crystal & symmetry & system & method & remark & result \\
\hline
trigonal Y$_{3}$Au$_{4}$Sb$_{2}$Ga$_{2}$ & P$\bar{3}$m1 & - & ML-r2SCAN & - & reflectivity at the bottom of the spectral dip 46.5 % \\
tetragonal Ca$_{16}$La$_{8}$Bi$_{3}$S$_{21}$ & P4/nmm & - & ML-r2SCAN & - & mean atomic volume 25.1 Å^3/atom \\
hexagonal BaIn$_{5}$ & P6/mmm & - & ML-r2SCAN & - & cohesive energy (E$_{coh}$) 2.68 eV per atom \\
rhombohedral Ba$_{2}$In$_{8}$AgBiPd$_{6}$ & R3m & - & ML-r2SCAN & - & Drude plasma energy (maximum over directions) 4.54 eV \\
orthorhombic InPO$_{4}$(011) covered by cubic YB$_{12}$(110) & - & - & ML-r²SCAN+rVV10 with HSE06 band edges & this method failed a lab check & Schottky barrier to the valence band 3.45 eV \\
monoclinic BaZrV$_{2}$O$_{8}$ & C2/m & - & ML-r2SCAN & - & c-axis hole effective mass 4.2 m₀ \\
monoclinic Ca$_{8}$CuMn$_{8}$Si$_{7}$O$_{32}$ & Cm & - & ML-r²SCAN+U & - & magnetic energy difference ΔE = E$_{other}$ − E$_{FM}$ (lowest-energy other order) -12 meV per magnetic atom \\
SrCa3Gd2Nb2O12 & C2/c & at 300 K & ML-r2SCAN & - & phonon frequency below which 90% of the heat is carried 240 cm-1 \\